These notes report only estimates from a machine-learned model of what the named methods would give, not calculations or measurements. Some random noise has been added.

With the ML-predicted HSE06 functional, the neutral-pair binding energy for As substituting for S with Pt occupying one Mo site as its nearest neighbour in monolayer MoS2 works out to about 1.3 eV.
The binding energy (energy released when two neutral defects form a neutral pair) for Ba at a site normally held by In in the first coordination shell of the B interstitial in In2O3, according to ML-predicted HSE06, is about 3.8 eV.
Property: pair dissociation energy (energy needed to split the neutral pair into isolated neutral defects); system: Cl at a site normally held by Te and a single Cu atom replacing Cd side by side in zinc-blende CdTe; ML-predicted HSE06 value: 1.5 eV.
Note that the ML-predicted HSE06 complex binding energy (sum of the two neutral formation energies minus that of the neutral pair) for substitutional Ga on the Mo site directly beside a single W atom replacing Mo in monolayer MoSe2 is about 1.2 eV.
Note that the ML-predicted HSE06 pair stabilization energy (energy saved by combining two neutral defects into a neutral complex) for the H_i defect adjacent to the Na_i defect in cuprite Cu2O is 1.5 eV.
Modelling a complex of Be at a site normally held by Al and Sb occupying one As site at nearest-neighbour separation in zinc-blende AlAs with ML-predicted HSE06, one finds that the complex binding energy (sum of the two neutral formation energies minus that of the neutral pair) is 0.4 eV.
ML-predicted HSE06 | a single In atom replacing W adjacent to the Cu adatom in monolayer WS2 | defect binding energy (pair and separate parts all uncharged, positive means bound) | 2.4 eV
For the defect-defect binding energy for HfO2 (Pca21) with Se on the O sublattice sitting right next to one H atom in an interstitial position (remark: all defects neutral), the ML-predicted HSE06 value is 0.5 eV.
Entry for the nearest-neighbour pair of Sn substituting for Ga and an interstitial S atom in GaSb: ML-predicted HSE06 neutral-state binding energy = about 1.2 eV.
Question: For the centre in monolayer MoS2 resulting from the capture of an extra Co atom on the monolayer by a vacancy left by a missing S atom, what is the pairing energy (isolated neutral defects minus neutral pair, positive if bound) in ML-predicted HSE06? Answer: 2.1 eV.
At the ML-predicted HSE06 level, the pairwise binding energy for a defect pair in GeO2 (P3121) with one F atom in place of a host O atom next to a single Bi atom replacing O (remark: all defects neutral) is 2.5 eV.
If ML-predicted HSE06 is used for Pd at a site normally held by Ga in the first coordination shell of an extra Cr atom between lattice sites in GaP (F-43m), the resulting neutral-pair binding energy (positive when the pair is more stable than its separate neutral parts) is about 1.64 eV.
Based on ML-predicted HSE06, the pairwise binding energy for Ag at an interstitial site directly beside Si occupying one O site in SrTiO3 (I4/mcm) (remark: all defects neutral) is estimated at 2.42 eV.
System: the nearest-neighbour pair of the Sn vacancy and an interstitial Nb atom in SnO; functional: ML-predicted HSE06; defect-pair binding energy (all species neutral, positive for attraction): 2.8 eV.
The association energy (energy released on pairing, with all species neutral) for Ru at an interstitial site with Y substituting for In as its nearest neighbour in zinc-blende InP, according to ML-predicted HSE06, is 0.70 eV.
What does ML-predicted HSE06 give for the pair stabilization energy (energy saved by combining two neutral defects into a neutral complex) of the vanadium interstitial next to an interstitial Pt atom in litharge-type SnO? 0.87 eV.
The neutral-state binding energy for LaAlO3 containing the Re_Al substitutional defect and N at an interstitial site as nearest neighbours, according to ML-predicted HSE06, is about 2.2 eV.
Modelling a complex of Hf at a site normally held by Sn and an extra Pd atom between lattice sites at nearest-neighbour separation in litharge-type SnO with ML-predicted HSE06, one finds that the pair binding energy (neutral charge states, negative if unbound) is 0.9 eV.
